Estimates for ideal, clean interfaces

According to surrogate r²SCAN+rVV10, a film of rhombohedral CaPdF$_{6}$ (01-12) on layered LiNbO$_{2}$ (0001) has a work of interfacial separation of 2.48 J m-2.

At the surrogate r²SCAN+rVV10 level, a film of tetragonal Fe$_{2}$B (101) on β-Mo$_{2}$N (100) shows a work of interfacial separation of 3.81 J m-2.

At the surrogate r²SCAN+rVV10 level, a film of tetragonal BaZrN$_{2}$ (001) on rhombohedral KErS$_{2}$ (0001) shows a work of interfacial separation of 0.3 J m-2.

At the surrogate r²SCAN+rVV10 level, Pnnm RuAs2(010) on P-3m1 MgO2H2(0001) shows a work of interfacial separation of 0.33 J m-2.